- Ba5Ga2Bi (space group I4/mcm): ML-r2SCAN+rVV10 predicted E_g 0.00 eV
- Fm-3m PbSe(100) on Pm-3m BaSnO3(100): ML-r2SCAN+rVV10 with HSE06 band edges valence band lineup (film measured from the substrate) 2.60 eV
- PrB6(111)/Si2N2O(010) Schottky contact, coincidence cell 3: ML-r2SCAN+rVV10 with HSE06 band edges (remark: this method failed a lab check; 4f levels left out) n-type Schottky barrier height 4.00 eV
- Nb2PdAl3 (space group P6_3/mmc): ML-r2SCAN free-carrier plasma frequency 3.07 eV
- amorphous arsenic-antimony-tellurium-selenium (15 at.% As, 11 at.% Sb, 8 at.% Te and 66 at.% Se): an ML model of a learned potential density 4.67 g/cm^3
- amorphous Bi81In19 oxide: ML-r2SCAN+rVV10 (remark: a learned potential made the glass) density 8.08 g/cm^3
- Gd3O (space group P-6m2): ML-r2SCAN bulk modulus B_0 60 GPa
- PdTe (space group R-3m): ML-r2SCAN+rVV10 (remark: without LO-TO splitting) maximum zone-center phonon frequency (no LO-TO splitting) 187 1/cm
- (010)-oriented Ca2Pr5Nd5Mg3Cu3 surface (space group Pmm2): ML-r2SCAN electron work function 2.91 eV
- Rb4ICl3 (space group Cmmm): ML-r2SCAN+rVV10 hole effective mass m_h* 3.3 m_e
- amorphous Sb17Hf83: ML-r2SCAN with HSE06's shift (remark: a learned potential made the glass; this method failed a lab check) predicted E_Tauc 2.60 eV
- RbMn6(P3O10)(P2O7)2 (space group P21/m): ML-r2SCAN+U electron effective mass m* 0.52 m_e